Task: estimate the ML-DFT-r2SCAN result for TlGa24Te3Ir5O8 [F-43m, #216].
Answer: interband ε2 (0.5 eV) 20.6

Q: What does ML-DFT-r2SCAN give for Sc6Ni2Ga [P63/mmc, #194]?
A: The interband ε2 (0.5 eV) is 60.

Task: estimate the ML-DFT-r2SCAN result for ErTaNb4 [C2/m, #12].
Answer: interband ε2 (0.5 eV) 134

Q: What does ML-DFT-r2SCAN give for Co3Cu5 [R-3m]?
A: The interband ε2 (0.5 eV) is 67.

Q: What does ML-DFT-r2SCAN give for BaSr2In6 [P6/mmm]?
A: The interband ε2 (0.5 eV) is 22.3.

Q: What does ML-DFT-r2SCAN give for Rh2ZrIn [Fm-3m]?
A: The interband ε2 (0.5 eV) is 23.0.

Task: estimate the ML-DFT-r2SCAN result for Cr2AlZn6 [P6/mmm, #191].
Answer: interband ε2 (0.5 eV) 52

Task: estimate the ML-DFT-r2SCAN result for Pd2Pt8Sb [C2/m, #12].
Answer: interband ε2 (0.5 eV) 165

Q: What does ML-r2SCAN+rVV10 give for Ba2MgIr4As3 [P-4m2]?
A: The interband ε2 (0.5 eV) is 35.5.

Q: What does ML-DFT-r2SCAN give for Mg2Ag9In [P4/mmm, #123]?
A: The interband ε2 (0.5 eV) is 73.

Q: What does ML-DFT-r2SCAN give for TiMnIrZn [F-43m, #216]?
A: The interband ε2 (0.5 eV) is 37.4.

Task: estimate the ML-DFT-r2SCAN result for Y3RhSn2 [Pnma, #62].
Answer: interband ε2 (0.5 eV) 37.7